Machine-learning estimates, not calculations

According to surrogate r2SCAN+rVV10, FeNi3 (111)/Ni3Se2 (10-11) has a work of interfacial separation of 2.41 J/m2.

At the surrogate r2SCAN+rVV10 level, ZrPtGe (001)/Mo3Ga (111) shows a work of interfacial separation of 4.35 J/m2.

At the surrogate r2SCAN+rVV10 level, NbAu2 (10-11)/Cr (111) shows a work of interfacial separation of 3.67 J/m2.

At the surrogate r2SCAN+rVV10 level, Pm-3n Nb3Au(100) on Cmcm HfGe2(010) shows a work of interfacial separation of 3.94 J/m2.

At the surrogate r2SCAN+rVV10 level, P-6m2 MoP(10-11) on R-3m CdCN2(01-12) (remark: this method failed a lab check: work of separation) shows a work of interfacial separation of 1.36 J/m2.

At the surrogate r2SCAN+rVV10 level, F-43m SiC(111)A on P-3m1 SrMg2N2(0001) shows a work of interfacial separation of 2.78 J/m2.

According to surrogate r2SCAN+rVV10, Ni3N (0001)/Cu2WS4 (001) (remark: this method failed a lab check: work of separation) has a work of interfacial separation of 1.71 J/m2.

According to surrogate r2SCAN+rVV10, CrB4 (100)/Er (10-10) has a work of interfacial separation of 4.78 J/m2.

At the surrogate r2SCAN+rVV10 level, hexagonal NbN (10-10)/BaS (100) (remark: this method failed a lab check: work of separation) shows a work of interfacial separation of 0.65 J/m2.

At the surrogate r2SCAN+rVV10 level, β-W (100)/Ti2AlN (0001) shows a work of interfacial separation of 5.65 J/m2.

According to surrogate r2SCAN+rVV10, KNbO3 (100)/AgCuS (010) has a work of interfacial separation of 0.32 J/m2.

According to surrogate r2SCAN+rVV10, ZnF2 (100)/InGaSb2 (001) [zincblende (100)] has a work of interfacial separation of 0.45 J/m2.

According to surrogate r2SCAN+rVV10, ScTe (10-11)/YMg (100) has a work of interfacial separation of 1.66 J/m2.

At the surrogate r2SCAN+rVV10 level, LaNbO4 (010)/RbTmS2 (10-14) shows a work of interfacial separation of 0.63 J/m2.

According to surrogate r2SCAN+rVV10, HfW2 (100)/IrGe (011) has a work of interfacial separation of 4.66 J/m2.

At the surrogate r2SCAN+rVV10 level, PtSi (100)/Ca3WO6 (001) (remark: this method failed a lab check: work of separation) shows a work of interfacial separation of 2.1 J/m2.